Properties predicted by machine learning.

formula & symmetry & theory & result \\
\hline
Sr6Cd2As2Te5 & R-3m & ML-r2SCAN+rVV10 & density 5.17 g/cm³ \\
FeCu4Ga5 & P4/mmm & ML-DFT (r2SCAN) & resistivity times mean free path along worst axis 29.0 ×10⁻¹⁶ Ω m² \\